Machine-learning estimates for possibly hypothetical materials (not calculations)

ML-DFT-r2SCAN gives SnVAl4Hf4 [No. 31] a ρλ of 32.0 ×10⁻¹⁶ Ω m².
ML-DFT-r2SCAN predicts that Y6FeCoGeRu3 [No. 21] has a ρλ of 29.9 ×10⁻¹⁶ Ω m².
ML-DFT-r2SCAN predicts that TaWV2 [No. 51] has a ρλ of 6.6 ×10⁻¹⁶ Ω m².
ML-DFT-r2SCAN gives Rh3In2O8 [No. 12] a ρλ of 79 ×10⁻¹⁶ Ω m².